Estimated by a model fitted to DFT

Calculations on Fm-3m Ag(111) on Imm2 Cu2SnTe3(101) with estimated r2SCAN+rVV10 yield a separation work of 1.11 J/m^2.
With estimated r2SCAN+rVV10, we obtain for Pm-3m CuAu3(111) on R-3m Bi2Te3(0001) (remark: this method failed a lab check: work of separation) a separation work of 0.83 J/m^2.
With estimated r2SCAN+rVV10, we obtain for Ru (10-10)/HfSi (210) a separation work of 4.27 J/m^2.
Calculations on YPt2 (110)/Pt3Ge (112) with estimated r2SCAN+rVV10 yield a separation work of 4.12 J/m^2.
With estimated r2SCAN+rVV10, we obtain for Co2FeAl (110)/NiMnSb (110) a separation work of 3.97 J/m^2.
With estimated r2SCAN+rVV10, we obtain for NbAs (001)/ZnP2 (001) (remark: this method failed a lab check: work of separation) a separation work of 2.15 J/m^2.
Calculations on TiAl3 (101)/V (110) with estimated r2SCAN+rVV10 yield a separation work of 3.83 J/m^2.
Calculations on the Al (001)/WO2 (111) interface with estimated r2SCAN+rVV10 (remark: this method has passed no lab check, and failed one on pairs that react) yield an ideal work of separation (W_sep) of 1.91 J/m^2.
With estimated r2SCAN+rVV10, we obtain for CuAu (101)/WSi2 (001) a separation work of 2.88 J/m^2.
With estimated r2SCAN+rVV10, we obtain for Pnma Pt3Ge2(001) on R-3m KPrS2(0001) (remark: this method failed a lab check: work of separation) a separation work of 0.53 J/m^2.
Calculations on YF3 (010)/AgInSe2 (101) with estimated r2SCAN+rVV10 yield a separation work of 0.37 J/m^2.
Calculations on Be (10-11)/CdTe (110) with estimated r2SCAN+rVV10 (remark: this method failed a lab check: work of separation) yield a separation work of 0.72 J/m^2.
Calculations on ErMg (100)/Sr2ZnN2 (001) with estimated r2SCAN+rVV10 (remark: this method failed a lab check: work of separation) yield a separation work of 2.28 J/m^2.
Calculations on AlF3 (01-12)/GaF3 (10-14) with estimated r2SCAN+rVV10 yield a separation work of 1.09 J/m^2.
With estimated r2SCAN+rVV10, we obtain for P63/mmc Sr(0001) on Fm-3m PbSe(100) (remark: this method failed a lab check: work of separation) a separation work of 1.41 J/m^2.
With estimated r2SCAN+rVV10, we obtain for TaTe4 (100)/PtO2 (010) (remark: this method failed a lab check: work of separation) a separation work of 1.04 J/m^2.
With estimated r2SCAN+rVV10, we obtain for MoC (10-10)/Po (100) a separation work of 1.08 J/m^2.
Calculations on B13C2 (0001)/WS2 (0001) with estimated r2SCAN+rVV10 (remark: this method failed a lab check: work of separation) yield a separation work of 0.99 J/m^2.
With estimated r2SCAN+rVV10, we obtain for Al(001) on HfC(001) (rock salt structure) (remark: this method has passed no lab check, and failed one on pairs that react) an ideal work of separation (W_sep) of 2.17 J/m^2.
Calculations on Er (0001)/HfB2 (0001) with estimated r2SCAN+rVV10 yield a separation work of 4.97 J/m^2.
With estimated r2SCAN+rVV10, we obtain for Sc2Te3 (001)/RbF (100) a separation work of 0.64 J/m^2.
With estimated r2SCAN+rVV10, we obtain for BiS2 (10-1)/MgBr2 (0001) a separation work of 0.2 J/m^2.
With estimated r2SCAN+rVV10, we obtain for BaPbO3 (121)/LaYO3 (100) a separation work of 2.14 J/m^2.
With estimated r2SCAN+rVV10, we obtain for the Ag (001)/VC (110) interface (remark: this method has passed no lab check, and failed one on pairs that react) an ideal work of separation (W_sep) of 2.47 J/m^2.
With estimated r2SCAN+rVV10, we obtain for Ta3N5 (110)/ZnSnF6 (01-12) a separation work of 0.94 J/m^2.
Calculations on Zr5Si3 (0001)/Nb (110) with estimated r2SCAN+rVV10 yield a separation work of 3.99 J/m^2.
With estimated r2SCAN+rVV10, we obtain for the Cu (001)/TiAl-terminated Ti3AlC (001) interface (remark: this method has passed no lab check, and failed one on pairs that react) an ideal work of separation (W_sep) of 3.07 J/m^2.
With estimated r2SCAN+rVV10, we obtain for MgNb2O6 (100)/YTaO4 (001) a separation work of 1.2 J/m^2.
Calculations on Im-3m V(110) on P41212 SiO2(100) with estimated r2SCAN+rVV10 (remark: this method failed a lab check: work of separation) yield a separation work of 3.14 J/m^2.
Calculations on Sr2Ru3O10 (10-1)/SrSnO3 (010) with estimated r2SCAN+rVV10 (remark: this method failed a lab check: work of separation) yield a separation work of 1.87 J/m^2.
Calculations on BaWO4 (001)/rhombohedral LaAlO3 (01-12) with estimated r2SCAN+rVV10 yield a separation work of 1 J/m^2.
Calculations on Pd(001) on Li3PO4(110) (lithiophosphate structure) with estimated r2SCAN+rVV10 (remark: this method failed a lab check: a work of adhesion's change between two substrates) yield an ideal work of separation (W_sep) of 0.63 J/m^2.